Surrogate-model predictions

According to ML-HSE06, the first-neighbour pair formed by the Na interstitial and Si on the O sublattice in monoclinic HfO2 has a charge-conserving binding energy for Si_O(-1) + Na_i(+1) → Si_O–Na_i(0) of 0.61 eV.